Estimates from a network trained on simulations for real and hypothetical materials

Ca2Ta2O7(100)/RbBr(100) heterostructure, lattice match 2; ML-r2SCAN+rVV10 with HSE06 band edges; valence offset (film less substrate) 1.47 eV
Ca4Zn6Ge10Sb15P5 [C2]; ML-r2SCAN+rVV10; hole mass 0.36 m_e
Bi2O3–CaO–MgO glass (31.6 mol% Bi2O3, 52.6 mol% CaO, 15.8 mol% MgO); ML-r2SCAN with HSE06's shift (remark: a learned potential made the glass; this method failed a lab check); estimated Tauc gap 3.18 eV
monolayer ZrS2 on NiSi2(110); ML-r2SCAN+rVV10; unrelaxed work of separation 0.39 J/m²
V5W4Cr [P4mm]; ML-r²SCAN; shear modulus 66 GPa
P-3m1 PtS2(0001) on F-43m CdSe(110); ML-r2SCAN+rVV10 with HSE06 band edges; valence offset (film less substrate) 0.25 eV
SrZrxSn1−xO3 (x = 0.75)/AgSbO3 interface, strained to SrTiO3 (001); an ML model of a dielectric-dependent hybrid+SOC (remark: this method failed a lab check); electron barrier from the first layer into the second -4.04 eV
Ca3Si2 [P43212], (100)-oriented surface; ML-r²SCAN; surface energy 0.80 J/m²
Hf0.67Y0.33O1.12N0.48 glass; ML-r2SCAN+rVV10 (remark: a learned potential made the glass); formation energy -3.14 eV/atom
ScRh/O-terminated diamond(111) interface; ML-r2SCAN with HSE06 band edges (remark: this method failed a lab check); electron barrier 4.18 eV
FePd in contact with amorphous ZrO2, interfacial oxygen 4.5 nm⁻²; ML-r²SCAN (remark: a learned potential made the glass; this method failed a lab check); effective work function 5.07 eV
Cu2Ge [Fm-3m], (110)-oriented surface; ML-RPBE; adsorption energy of H by RPBE 0.00 eV
PbPtSe [Pca21]; ML-r²SCAN; estimated band gap 0.08 eV
MgSiN2 [R-3m], N vacancy; ML-HSE (remark: further charges may be stable); transition level above valence band (+1/0) 4.53 eV
Cu3Ni4P3Pd2Se12 [Fm-3m]; ML-QSGW; estimated band gap 0.95 eV
LaMg2(100) on Ta2C(01-11); ML-r2SCAN+rVV10 (remark: this method failed a lab check); work of separation 2.50 J/m²
Ru3Ir3Zr8 [Immm], (010)-oriented surface; ML-r²SCAN; surface energy 1.93 J/m²
Ba2Sc2(B2O5)(BO3)2 [C2/c], La replacing Ba, in the growth that favours it most; ML-r2SCAN with HSE06 band edges (remark: further charges may be stable); formation energy with Fermi level in mid gap -0.67 eV
TiZn3/GaSb(100) interface; ML-r²SCAN; interface energy 0.71 J/m²
Fe3PtN [Pmmm]; ML-r²SCAN (remark: without LO-TO splitting); highest zone-center phonon 668 cm⁻¹
K4TiCr4SnS12 [Cm]; ML-DD-r2SCANH with spin-orbit coupling; estimated band gap 2.26 eV
monolayer ZrSe3 on Bi(01-12); ML-r2SCAN+rVV10 with HSE06 band edges (remark: this method failed a lab check); electron barrier 0.43 eV
Fr2YInCl6 [Fm-3m]; ML-r2SCAN+rVV10; formation energy -2.23 eV per atom
YTl [Pm-3m]; ML-r²SCAN; plasma frequency 4.22 eV
KC3ON4H [Fdd2], at 300 K; ML-r²SCAN; isotopically pure lattice thermal conductivity 1.31 W/(m K)
Ni(001)/KBr(001) (rock salt type) interface; ML-r2SCAN+rVV10 (remark: this method failed a lab check); work of separation 0.56 J/m²
ErGa3/GaN(0001) interface; ML-r²SCAN; interface energy 0.83 J/m²
SnO2–P2O5–In2O3–ZnO glass (47.2 mol% SnO2, 20.8 mol% P2O5, 18.1 mol% In2O3, 13.9 mol% ZnO); ML-r2SCAN+rVV10 (remark: a learned potential made the glass); formation energy -2.01 eV/atom
TiRe2Ge [Fm-3m], (210)-oriented surface; ML-r²SCAN; surface energy 2.05 J/m²
MgCu2/CdTe(001) interface; ML-r2SCAN with HSE06 band edges (remark: this method failed a lab check); electron barrier 0.13 eV
AlNbMoO7 [C2/m], interstitial Nb, in the growth that favours it most; ML-r2SCAN with HSE06 band edges (remark: further charges may be stable); formation energy with Fermi level in mid gap 0.43 eV
Mg3Mn9Ni4PbO27 [R-3m]; ML-r2SCAN+U; bulk modulus 140 GPa